compound	symmetry	system	functional	remark	result
YRuO4	P21/c, monoclinic	-	ML-r²SCANh	without LO-TO splitting	highest phonon wavenumber at q = 0 (without LO–TO splitting) 774 cm⁻¹
Sn(100)/MoSi2N4 monolayer junction	-	-	ML-r²SCAN+rVV10 with HSE06 band edges	this method failed a lab check	n-type barrier height 0.44 eV
K3Hg2Br2Cl5	I4/mmm	-	ML-r²SCAN+U+rVV10	-	hole effective mass 1.26 m_e
Ca2Y6Zr5VN2	C2/m, monoclinic	-	ML-DFT-r2SCAN	-	G 36.1 GPa
monolayer MoSe2 on CoSi2(110)	-	-	ML-r²SCAN+rVV10 with HSE06 band edges	this method failed a lab check	n-type barrier height 0.68 eV
(11-1)-oriented Pt3In2Ga2 surface	C2/m, monoclinic	-	ML-DFT-r2SCAN	-	surface formation energy 0.99 J/m²
(111)-oriented Y3LaO6 surface	Ia-3, cubic	-	an ML model of the study of adsorption in HSE06+D4 (starting from r²SCAN+rVV10's structures)	-	adsorption energy ΔE_S calculated with HSE06+D4 0.01 eV
RhSb(PO4)2	P-3	-	ML-DFT-r2SCAN	-	electronic contribution to the dielectric constant from r2SCAN 3.93
(0001)-oriented CoAg surface	P6/mmm, hexagonal	-	ML-RPBE	-	RPBE E_ad(COOH) 0.04 eV
Y2MgCu7	P-4m2, tetragonal	-	ML-DFT-r2SCAN	-	intraband plasma frequency 5.27 eV
Zr2SnH28C28O17	Cmcm, orthorhombic	neutral O vacancy, O-rich	ML-DFT-r2SCAN	-	formation enthalpy 4.13 eV
Fm-3m ScB12(100) on F-43m SiC(110)	-	-	ML-r²SCAN+rVV10 with HSE06 band edges	this method failed a lab check	n-type barrier height 0.62 eV
film of Pb3W on a-HfO2	-	-	ML-DFT-r2SCAN	a learned potential made the glass; this method failed a lab check	effective work function 4.13 eV
amorphous P48Hf28La24 oxide	-	-	ML-r²SCAN with HSE06's shift	a learned potential made the glass; this method failed a lab check	predicted Tauc bandgap E_g 6.41 eV
Gd3Si5/CdTe(001)	-	-	ML-DFT-r2SCAN	-	interfacial energy σ -0.06 J/m²
La2Ru3Ga2	Cmcm	-	ML-DFT-r2SCAN	-	predicted band-gap energy 0.00 eV
LuVO4	I41/amd, tetragonal	Br at the O position	ML-DFT-HSE06	further charges may be stable	transition level ε(+1/0) measured from the VBM 2.98 eV
SrMgIn2O5	P21/m, monoclinic	H interstitial, in the growth that favours it most	ML-r²SCAN with HSE06 band edges	further charges may be stable	formation energy ΔE_f with the Fermi level at the center of the bandgap 0.13 eV
(11-20)-oriented Ba3TiO5 surface	R3c, rhombohedral	-	ML-r²SCAN+U	-	ionization potential 3.44 eV
monoclinic BiO2(100)/hexagonal Li3P(0001) heterostructure	-	-	ML-r²SCAN+rVV10 with HSE06 band edges	-	valence band step from Li3P to BiO2 -1.85 eV
(001)-oriented AlGaAsN surface	P-4m2, tetragonal	-	an ML model of the study of adsorption in HSE06 (starting from r²SCAN's structures)	-	H adsorption energy (HSE06) -0.41 eV
monolayer α-In2Se3 (tetrahedral In down) on PtTe	-	-	ML-r²SCAN+rVV10 with HSE06 band edges	this method failed a lab check	n-type barrier height 0.75 eV
TiS2	P-3m1, trigonal	F at the S position	ML-r²SCAN+rVV10 with HSE06 band edges	further charges may be stable	acceptor ionization energy (0/-1) 0.66 eV
hexagonal GaN(11-20)/cubic CdS(100) heterostructure	-	-	ML-r²SCAN+rVV10 with HSE06 band edges	-	valence band step from CdS to GaN 0.18 eV
RhWC2	P63/mmc	-	ML-DFT-r2SCAN	-	enthalpy of formation 0.10 eV atom⁻¹
(100)-oriented CaCo9Si4 surface	I4/mcm, tetragonal	-	ML-DFT-r2SCAN	-	work function φ 3.77 eV
Ba3Co2O8	Pmna, orthorhombic	-	ML-PBEsol+U	-	optical dielectric constant 5.89
PtIBr3	Cc, monoclinic	-	ML-r²SCAN+rVV10	without LO-TO splitting	highest phonon wavenumber at q = 0 (without LO–TO splitting) 237 cm⁻¹
Ac3La3Si4O16F2	P3221, trigonal	La vacancy (V_La) diffusion, ion charge: 3, path: the easiest	ML-HSE06 on a learned potential's paths	-	activation energy for migration 2.73 eV
(110)-oriented NaLa4NiO8 surface	Cmmm, orthorhombic	from the bulk band edges	ML-DFT-HSE06	-	ionization potential 4.22 eV
AgZn2BS4	I-42m, tetragonal	-	an ML model of an optimally tuned hybrid with spin-orbit coupling	-	predicted band-gap energy 3.67 eV
CaAl2Se2S2	Ama2	-	an ML model of an optimally tuned hybrid with spin-orbit coupling	-	predicted band-gap energy 4.87 eV